ML-r²SCAN predicts that Mg13Be13VCr in P-6 has a modulus of rigidity of 44.3 GPa.
ML-r2SCAN+U predicts that Cr2Cu16Ag6GeAu2O17 in P-1 has a modulus of rigidity of 16.4 GPa.
ML-r2SCAN+rVV10 predicts that Fm-3m SnF3(100) on P6322 CaTa4O11(11-20) (remark: this method failed a lab check) has a work of separation W_sep of 1.07 J/m^2.
an ML model of a dielectric-dependent hybrid with spin–orbit coupling predicts that the BaSn0.5Ti0.5O3/LaScO3 interface, coherently strained to (001)-oriented BiScO3 (remark: this method failed a lab check) has a conduction band lineup (LaScO3 measured from BaSn0.5Ti0.5O3) of 1.55 eV.
ML-r²SCAN predicts that a neutral Sn vacancy (V_Sn) in orthorhombic Hf3Ti2Sn in Cmmm (Sn-rich) has a formation enthalpy of 3.61 eV.
ML-r2SCAN+rVV10 predicts that amorphous Ta87Ba7Ti6 oxide (remark: a learned potential made the glass) has a ρ of 7.24 g/cm^3.
ML-HSE predicts that cubic Sc2Pt2GeSb in F-43m has a ΔHf of -1.18 eV/atom.
ML-r2SCAN+rVV10 with HSE06 band edges predicts that SrCaGe (001) [Pnma] covered by CdSe (11-20) [P6_3mc] has a valence band lineup (CdSe measured from SrCaGe) of -1.66 eV.
ML-r²SCAN gives AgPt on a HfO2 substrate (remark: a learned potential made the glass; this method failed a lab check) an effective workfunction Φ_eff of 4.41 eV.
ML-r²SCAN gives orthorhombic CePt5 in Cmmm a ρ(300 K) of 27.1 micro-ohm cm.
ML-r2SCAN with HSE06 band edges predicts that a TaNi3/InP (100) Schottky junction (remark: this method failed a lab check) has a Schottky barrier to the conduction band of 0.41 eV.
ML-r2SCAN+U+rVV10 predicts that a (103) slab of triclinic Ti7O13 in P-1 has an ionisation energy of 4.82 eV.
ML-r²SCAN predicts that PtSr on amorphous HfO2 (remark: a learned potential made the glass) has an unrelaxed work of separation of 2.18 J/m^2.
ML-r²SCAN gives Pt in Au at 800 K a grain-boundary segregation free energy ΔG_seg of -0.06 eV.
ML-r2SCAN+rVV10 predicts that W-N glass (19 at.% N, balance W, mass density 2.403 g cm⁻³) (remark: a learned potential made the glass) has an energy of formation ΔEf of 0.38 eV/atom.
ML-HSE gives tetragonal NdTaTeO6 in P4_2nm a high-frequency dielectric constant of 4.52.